Surrogate-model predictions

[ML-predicted r2SCAN+rVV10] TaN(10-11) (P-6m2)/cubic TmTl(100): ideal work of separation = 3.3 J/m^2
[ML-predicted r2SCAN+rVV10] tetragonal BaNb4O6(001)/cubic RbCaF3(100) (remark: this method failed a lab check: work of separation): ideal work of separation = 0.9 J/m^2
[ML-predicted r2SCAN+rVV10] hexagonal Na3P(10-10)/rhombohedral Sr3V2O8(0001): ideal work of separation = 0.7 J/m^2
[ML-predicted r2SCAN+rVV10] P-3m1 PtSe2(0001) on P6/mmm LaGa2(10-11): ideal work of separation = 1 J/m^2
[ML-predicted r2SCAN+rVV10] Fm-3m Ir(111) on Pnma LaInO3(110) (remark: this method failed a lab check: work of separation): ideal work of separation = 1.6 J/m^2
[ML-predicted r2SCAN+rVV10] RuAl(110)–PdCoO2(01−11) interface (remark: this method has passed no lab check, and failed one on pairs that react): ideal work of separation = 2.9 J/m^2
[ML-predicted r2SCAN+rVV10] Fm-3m Pd(111) on P63/mmc K3Sb(10-11) (remark: this method failed a lab check: work of separation): ideal work of separation = 1.5 J/m^2
[ML-predicted r2SCAN+rVV10] monoclinic ZrSe3(001)/tetragonal ZrO2(100): ideal work of separation = 0.6 J/m^2